Machine-learning estimates, not calculations

| compound | space group | system | functional | remark | result |
|---|---|---|---|---|---|
| monoclinic HfO₂ | P2₁/c | substitutional Be on the Hf site paired with substitutional Lu on the Hf site (Be_Hf–Lu_Hf) | ML-predicted HSE06 | - | pairing energy (Be_Hf²⁻ + Lu_Hf¹⁻ → (Be_Hf–Lu_Hf)³⁻, > 0 is attractive) -0.15 eV |
| 4H-SiC | P63mc | Mo on Si's site next to Ti on Si's site | ML-estimated HSE06 | shallow levels aren't counted | acceptor ionization energy (1-/0) 2.6 eV |